* a-Zr₀.₆Y₀.₄O₁.₈/InGaSb₂ interface: ML-r2SCAN with hybrid band edges (remark: a learned potential made the glass; this method failed a lab check) electron barrier 2.6 eV
* Cr3Ga on GaAs(110): ML-r2SCAN with HSE06 band edges (remark: this method failed a lab check) electron barrier 0.5 eV
* crystalline TaAlN₂/a-Al₂O₃ gate stack: ML-r2SCAN (remark: a learned potential made the glass) unrelaxed work of separation 2.3 J/m²
* Rh₂Si/AlN(10-10) interface: ML-r2SCAN interface energy 2.2 J/m²
* WRh₃/α-Ga₂O₃(0001) interface: ML-r2SCAN with HSE06 band edges (remark: this method failed a lab check) electron barrier 1.3 eV
* MnPt₇ in Fm-3m: ML-r2SCAN, quasi-harmonic to first order mean linear thermal expansion at 300 K by r2SCAN 10 10⁻⁶/K
* CaCuIn2 in I4/mmm: ML-r2SCAN bulk modulus 53 GPa
* TiAl(101)/SiO₂(111) (α-cristobalite structure) interface: ML-r2SCAN+rVV10 with HSE06 band edges electron barrier 3.9 eV
* ScB₃S₆(010) in P2₁/c: ML-r2SCAN ionization energy 6.3 eV
* Nb4CuC2S in P-6m2, (0001) surface: ML-r2SCAN surface energy 1.5 J/m2
* Sr₂SiSe₄ in Ama2, paired Si-on-Sr and Sr-on-Si antisites, charge: 0: ML-r2SCAN+rVV10 energy to exchange two nearby atoms 3.7 eV
* TaCr2 on Ge(110): ML-r2SCAN interface energy 1.0 J/m²